Rough figures, taken from calculations and perturbed at random

baddeleyite-type hafnia, Mg(Hf)-Sr(Hf) associate; approximate HSE06 (remark: Mg_Hf–Sr_Hf(-4) may not be converged); binding energy of the complex for (Mg(Hf)-Sr(Hf))^{4-} from Mg(Hf)^{2-} + Sr(Hf)^{2-} (energy cost of separating the pair): -0.43 eV